Estimates for ideal, clean interfaces

Within ML-predicted r2SCAN+rVV10, P63/mmc Zn(0001) on Pm-3m YPd3(111) is found to have a work of separation of 2.4 J/m².

cubic YZn (100) deposited on trigonal CaMg₂N₂ (101̄1) was studied in ML-predicted r2SCAN+rVV10 (remark: this method failed a lab check: work of separation), where its work of separation equals 1.6 J/m².

Within ML-predicted r2SCAN+rVV10, pyrochlore Bi₂Ru₂O₇ (111) deposited on hexagonal InN (0001)B (remark: this method failed a lab check: work of separation) is found to have a work of separation of 2.4 J/m².

Within ML-predicted r2SCAN+rVV10, Na(110) on LaGaO3(100) (orthorhombic perovskite structure) (remark: this method failed a lab check: a work of adhesion's change between two substrates) is found to have a work of separation of 0.9 J/m².

P63/mcm Sc5Ge3(10-10) on I4/mmm Gd2BiO2(001) was studied in ML-predicted r2SCAN+rVV10, where its work of separation equals 2.3 J/m².

fcc Au (111) deposited on rock-salt TbTe (100) was studied in ML-predicted r2SCAN+rVV10, where its work of separation equals 1.7 J/m².

Within ML-predicted r2SCAN+rVV10, cubic KTaO₃ (110) deposited on orthorhombic Sr₂Nb₂O₇ (010) is found to have a work of separation of 1 J/m².

tetragonal AlInAs₂ (001) [zincblende (100)] deposited on cubic CrN (100) was studied in ML-predicted r2SCAN+rVV10, where its work of separation equals 1.1 J/m².

P42/mnm RuO2(110) on Pbcn FeAl3Si2(001) was studied in ML-predicted r2SCAN+rVV10, where its work of separation equals 4 J/m².

Within ML-predicted r2SCAN+rVV10, cubic YN (100) deposited on tetragonal ZrO₂ (001) is found to have a work of separation of 1.7 J/m².

Within ML-predicted r2SCAN+rVV10, tetragonal Ca₄As₂O (001) deposited on cubic CdTe (110) is found to have a work of separation of 0.7 J/m².

Within ML-predicted r2SCAN+rVV10, tetragonal YSi₂ (103) deposited on α-Ti₃SiC₂ (0001) is found to have a work of separation of 3.6 J/m².